Properties predicted by machine learning for materials that may not exist (not simulated directly).

ML-DFT-HSE06 run on Ca₃Zn₂Ge₃ in Cmcm finished: predicted energy band gap = 0.0 eV
ML-r²SCAN+rVV10 run on Y₂ZnInGaS₇ in I-4 finished: mean κ_lat at 300 K with no phonon–isotope scattering (r2SCAN phonon BTE) = 1.3 W/(m·K)
an ML model of the study of adsorption in HSE06+D4 (starting from r²SCAN's structures) run on V₃SnSe₂ in P6₃/mmc, (10-10) surface plane finished: ΔE_ads(OH) at the HSE06-D4 level = -1.0 eV
ML-r²SCAN+rVV10 run on GdBi3O6 in P2/c finished: shear modulus of elasticity = 28 GPa